A fitted model's guesses (not first-principles results)

ML-r2SCAN+rVV10 gives the V2Te5 homobilayer (remark: this method failed a lab check) a work of separation of 0.350 J m-2.
ML-r2SCAN+rVV10 predicts that CNTi4(1 1 0) [Imma, no. 74] has a surface formation energy of 2.26 J m-2.
ML-r2SCAN+rVV10 gives CdS4Sb2 [R-3m, no. 166] (remark: without LO-TO splitting) a top zone-centre optical mode of 293 cm-1.
ML-r2SCAN+rVV10 predicts that the Ce(001)–cubic perovskite-type KMgF3(110) interface (remark: this method failed a lab check) has a work of separation of 0.80 J m-2.
ML-r2SCAN+U gives Al6Ga12Co10Ni5O42 [Cm] (remark: without LO-TO splitting) a top zone-centre optical mode of 748 cm-1.
ML-r2SCAN+rVV10 gives the WAg2Se4 homobilayer (remark: this method failed a lab check) a work of separation of 0.280 J m-2.
ML-r2SCAN+rVV10 gives cubic ZrN(100) on an anti-Ruddlesden–Popper Ca4Bi2O(001) substrate (remark: this method failed a lab check) a work of separation of 0.84 J m-2.
ML-DFT (LDA) gives GeLa2Pd2 [Immm, no. 71] a K0 of 100 GPa.
ML-RPBE gives Os4Pt8Sm(0 0 1) [I4/mmm, no. 139] a H adsorption energy (RPBE) of -0.42 eV.
ML-DD-RSH-CAM gives ZnAl2TiO6 [Pnma] a predicted energy band gap of 6.46 eV.
ML-hybrid DFT (HSE06) gives Cu on Si's site in Cu2CdSiTe4 [Pmn21] (remark: further charges may be stable) a (0/-1) level relative to the valence band maximum of 0.14 eV.
ML-r2SCAN+rVV10 predicts that the HfTe2/monolayer Sb2Te3 contact has an unrelaxed W_sep of 0.25 J m-2.
ML-DFT (PBEsol) predicts that Ga18Ge6LaPt4Y3(0 1 0) [Pmma, no. 51] has a work function of 4.24 eV.
ML-hybrid DFT (HSE06) predicts that O5TaV [Pnma, no. 62] (remark: without LO-TO splitting) has a top zone-centre optical mode of 1099 cm-1.
ML-DFT (r2SCAN) gives AuSrZn3 [I4mm, no. 107] a formation enthalpy of -0.40 eV atom⁻¹.
ML-r2SCAN+rVV10 on a learned potential's paths gives interstitial Ca (Ca_i) diffusion in CaRb3Se4 [P63/mmc, no. 194] (path: the easiest) a migration barrier Em of 0.67 eV.